# Output of a DFT surrogate for known or invented materials (not calculations)

When Mg14CaVO16 in P4/mmm is calculated with ML-r2SCAN+U, the bulk modulus K is 162 GPa.
When monolayer TiS3 on Rh(111) is calculated with ML-r2SCAN+rVV10 with HSE06 band edges (remark: this method failed a lab check), the φ_Bn is 0.21 eV.